P63/mmc Hf(0001) on R-3 MgTiO3(01-12), fit 2 / ML-r2SCAN+rVV10 (remark: this method failed a lab check) / work of separation (WoS): 2.45 J m-2
Pmmn TaNi3(001) on Pnma SrCO3(101) / ML-r2SCAN+rVV10 (remark: this method failed a lab check) / work of separation (WoS): 0.86 J m-2
Li(100) (Im-3m)/ThRh3(100) (Pm-3m) junction / ML-r2SCAN+rVV10 (remark: this method failed a lab check) / work of separation (WoS): 3.09 J m-2
Cu3TaSe4(110) (P-43m)/ScNbO4(010) (P2/c) junction / ML-r2SCAN+rVV10 (remark: this method failed a lab check) / work of separation (WoS): 0.63 J m-2